{"formula": "Ti2MoAl", "sg": "Pmma", "xc": "ML-r2SCAN", "B0 [GPa]": 145}
{"formula": "intermetallic Ba5MgMn4", "sg": "P4/mmm", "xc": "ML-r2SCAN", "B0 [GPa]": 18.0}
{"formula": "La2NiTiO6 (lanthanum nickel titanium oxide)", "sg": "P4bm", "xc": "ML-r2SCAN+U", "B0 [GPa]": 164}
{"formula": "TmGa2Si2Bi2", "sg": "P-3m1", "xc": "ML-r2SCAN+rVV10", "B0 [GPa]": 46.0}